Machine-learning estimates, not calculations

Q: What does surrogate r2SCAN+rVV10 give for a tetragonal Sr2Nb5O9(001)/hexagonal Ta2GaC(0001) stack?
A: The interface separation energy is 2.1 J/m^2.

Task: estimate the surrogate r2SCAN+rVV10 result for a cubic PdCu3(100)/cubic MgPd(100) stack.
Answer: interface separation energy 3.2 J/m^2

Task: estimate the surrogate r2SCAN+rVV10 result for a hexagonal Sr(0001)/cubic TaN(100) stack.
Answer: interface separation energy 1.2 J/m^2

Task: estimate the surrogate r2SCAN+rVV10 result for P6/mmm BaAg5(10-10) on Fm-3m KCl(100) (remark: this method failed a lab check: work of separation).
Answer: interface separation energy 0.4 J/m^2

Task: estimate the surrogate r2SCAN+rVV10 result for Fd-3m LiZn(110) on Pnma GdAlO3(100) (remark: this method failed a lab check: work of separation).
Answer: interface separation energy 1 J/m^2

Q: What does surrogate r2SCAN+rVV10 give for a cubic YSe(100)/pyrite CoS2(100) stack?
A: The interface separation energy is 2.5 J/m^2.

Q: What does surrogate r2SCAN+rVV10 give for P21/c Pb2O3(10-1) on Cmcm KCuO2(010)?
A: The interface separation energy is 0.4 J/m^2.

Task: estimate the surrogate r2SCAN+rVV10 result for a hexagonal YB2(10-10)/hexagonal ZnS(0001)A [4H polytype] stack (remark: this method failed a lab check: work of separation).
Answer: interface separation energy 2.1 J/m^2

Q: What does surrogate r2SCAN+rVV10 give for a hexagonal Hf2S(0001)/CsCl-type NdHg(111) stack?
A: The interface separation energy is 2.7 J/m^2.

Task: estimate the surrogate r2SCAN+rVV10 result for F-43m AlSb(110) on Fd-3m La2Zr2O7(110).
Answer: interface separation energy 0.8 J/m^2

Task: estimate the surrogate r2SCAN+rVV10 result for a L12 ScRh3(110)/monoclinic Cu2SiSe3(010) stack (remark: this method failed a lab check: work of separation).
Answer: interface separation energy 3 J/m^2

Q: What does surrogate r2SCAN+rVV10 give for a cubic KCl(100)/wurtzite CuI(11-20) stack?
A: The interface separation energy is 0.2 J/m^2.

Task: estimate the surrogate r2SCAN+rVV10 result for a bcc Nb(111)/cubic Ir(111) stack.
Answer: interface separation energy 5 J/m^2

Q: What does surrogate r2SCAN+rVV10 give for a rhombohedral Pt2Te3(0001)/rhombohedral NiS(02-21) stack?
A: The interface separation energy is 0.6 J/m^2.

Q: What does surrogate r2SCAN+rVV10 give for a hexagonal Sm(0001)/orthorhombic Ag3Sn(021) stack?
A: The interface separation energy is 2.3 J/m^2.

Task: estimate the surrogate r2SCAN+rVV10 result for an orthorhombic YGe3(010)/β-In2S3(001) stack (remark: this method failed a lab check: work of separation).
Answer: interface separation energy 2.1 J/m^2

Task: estimate the surrogate r2SCAN+rVV10 result for Re(0001) deposited on rock salt-structured BaO(001) (remark: this method failed a lab check: a work of adhesion's change between two substrates).
Answer: work of interfacial separation per unit area 1.2 J/m^2

Task: estimate the surrogate r2SCAN+rVV10 result for a bcc Mo(100)/hexagonal Si3N4(10-10) stack (remark: this method failed a lab check: work of separation).
Answer: interface separation energy 3.4 J/m^2

Task: estimate the surrogate r2SCAN+rVV10 result for a cubic TbHg(111)/hexagonal BeO(0001)A stack (remark: this method failed a lab check: work of separation).
Answer: interface separation energy 2.2 J/m^2

Q: What does surrogate r2SCAN+rVV10 give for Cmcm ZrSi2(010) on P-3m1 Hf2N2S(01-11) (remark: this method failed a lab check: work of separation)?
A: The interface separation energy is 2.3 J/m^2.

Q: What does surrogate r2SCAN+rVV10 give for Ca(001) deposited on trigonal boria-structured B2O3(01−11) (remark: this method failed a lab check: a work of adhesion's change between two substrates)?
A: The work of interfacial separation per unit area is 0.8 J/m^2.

Task: estimate the surrogate r2SCAN+rVV10 result for Cmcm Hf3AlN(021) on I4/mcm Nb5Si3(100).
Answer: interface separation energy 3.9 J/m^2

Task: estimate the surrogate r2SCAN+rVV10 result for Fm-3m LiF(100) on P4/nmm AcOBr(001).
Answer: interface separation energy 0.2 J/m^2

Q: What does surrogate r2SCAN+rVV10 give for a hexagonal Hf(0001)/orthorhombic Ag2SiO3(001) stack (remark: this method failed a lab check: work of separation)?
A: The interface separation energy is 4 J/m^2.